ML-r²SCAN, from the Fermi surface predicts that Y3Hf9Mg2Be3Zn (space group R3m) has a mean intraband plasma frequency of 2.09 eV. ML-hybrid DFT (HSE06) gives Ni3FeS4 (space group C2) a predicted electronic band gap of 0.15 eV. ML-DFT (r2SCAN) predicts that melt-quenched amorphous Si28.8P3B1.3O66.9 (remark: a learned potential made the glass) has a static relative permittivity of 3.84. ML-DFT (r2SCAN) predicts that the (21-30) surface of Y2RhAl3 (space group P63/mmc) has a workfunction of 3.50 eV. ML-hybrid DFT (HSE06) gives the (100) face of Ba4YHf4N9 (space group P21) (from the bulk band edges) a valence band maximum below the vacuum level of 2.91 eV. ML-DFT (r2SCAN) predicts that InSiSbO6 (space group Fmm2) has a conduction-band effective mass of 0.31 m_e. ML-r²SCAN+rVV10 with HSE06 band edges gives a sodium chloride (110)/AlInAs2(001) [zincblende (100)] stack a valence band offset (film relative to the substrate) of -3.68 eV. ML-DFT (r2SCAN) gives Sr2Ru2O7 (space group Fd-3m) a B0 of 162 GPa. ML-HSE06+D3 predicts that NaAg2SbS4 (space group I-4) has a predicted electronic band gap of 1.74 eV. ML-hybrid DFT (HSE06) gives Sc4CS3 (space group P-4) a predicted electronic band gap of 0.00 eV. ML-r²SCAN+rVV10 with HSE06 band edges gives a Ba3As2O8(0001)/germanium difluoride (100) stack a valence band offset (film relative to the substrate) of -0.19 eV. ML-r²SCAN+rVV10 predicts that bismuth(0001) bonded to Hf-ended strontium hafnate (101) (remark: this method failed a lab check) has an interface separation energy of 0.45 J/m^2. ML-DFT (r2SCAN) predicts that Na2Be3F8 (space group C2/m) has a conduction-band effective mass of 0.66 m_e. ML-r²SCAN+rVV10 predicts that amorphous Si71Sr24Al5 oxynitride with 36% N (remark: a learned potential made the glass) has a mass density of 3.19 g/cm3. ML-r²SCAN+rVV10 gives amorphous Sn50Ga36Al14 oxide (remark: a learned potential made the glass) a formation energy of -2.01 eV/atom. ML-r²SCAN+rVV10 predicts that lead selenide (111) on hafnium tritelluride (001) (remark: this method failed a lab check) has a work of separation per unit area of 0.32 J/m^2. ML-HSE06 with spin–orbit coupling predicts that the Ge0.9375Sn0.0625/In0.0625Al0.9375As0.125Sb0.875 heterojunction on ZnTe(001) (remark: this method failed a lab check) has a conduction band offset (second layer relative to the first layer) of 1.09 eV. ML-r²SCAN+rVV10 predicts that melt-quenched amorphous Al34.2Na9.6O56.1 (remark: a learned potential made the glass) has a formation energy of -3.06 eV/atom. ML-DFT (r2SCAN) predicts that CuZnRhF6 (space group P42nm) has a predicted electronic band gap of 0.27 eV. ML-r²SCAN+rVV10 predicts that aluminum fluoride (01-12) on Ca3SiO(100) (remark: this method failed a lab check) has a work of separation per unit area of 0.98 J/m^2. ML-DFT (r2SCAN) gives Ba2Au5In3 (space group Ibam) a predicted electronic band gap of 0.00 eV. an ML model of a learned potential gives melt-quenched amorphous Si18.5Y15.4La4.6O49.7N11.7 a mass density of 4.28 g/cm3. ML-r²SCAN+rVV10 gives Al3Sc(111) on YF3(111) (β-YF3 structure) (remark: this method failed a lab check) an interface separation energy of 0.66 J/m^2. an ML model of a learned potential gives melt-quenched amorphous SiAsSeS (atomic ratio Si:As:Se:S = 19:29:39:13) a mass density of 3.30 g/cm3. ML-DFT (r2SCAN) gives the (110) surface of Hf2Pt3Ti (space group P4mm) a surface energy γ of 1.70 J/m^2. ML-DFT (r2SCAN) gives Rh3V5 (space group Cmmm) an elastic shear modulus of 88 GPa. ML-r²SCAN+rVV10 with HSE06 band edges gives ScAlN2(110) [wurtzite (10-10)] contacted by PdCoO2(01-12) (remark: this method failed a lab check) an n-type barrier height of 2.77 eV. ML-DFT (r2SCAN) predicts that melt-quenched amorphous GeTeSe (atomic ratio Ge:Te:Se = 29:10:61) (remark: a learned potential made the glass) has a static relative permittivity of 9.2. ML-DFT (r2SCAN) gives the (011) surface of Ni3(BO3)2 (space group P-1) a valence band maximum below the vacuum level of 5.64 eV. ML-DFT (r2SCAN) predicts that Sc3TiN2 (space group R3m) has a predicted electronic band gap of 0.00 eV. ML-r²SCAN+rVV10 with HSE06 band edges predicts that Cu3Au(111) bonded to β-silicon nitride-type silicon nitride (10−10) has an n-type barrier height of 3.79 eV. ML-r²SCAN+rVV10 predicts that the (101) face of CsRbBr2O6 (space group Cm) has a valence band maximum below the vacuum level of 6.52 eV.